crystal	space group	system	method	remark	result
I-4 Ni3P(110) on Fm-3m CaO(100)	-	-	ML-r²SCAN+rVV10 with HSE06 band edges	this method failed a lab check	φ_Bn 2.46 eV
BaSe₃Zr	Pnma	-	ML-r²SCAN+rVV10	-	formation energy from the elements -1.96 eV/atom
Be₄S₃Se	R3m	selenium-on-beryllium antisite defect	ML-r²SCAN+rVV10 with HSE06 band edges	further charges may be stable	(0/1+) level relative to the valence band maximum 0.75 eV
TaB2 on Si(110), with segregated Cl	-	-	ML-r²SCAN with HSE06 band edges	this method failed a lab check	φ_Bn 0.35 eV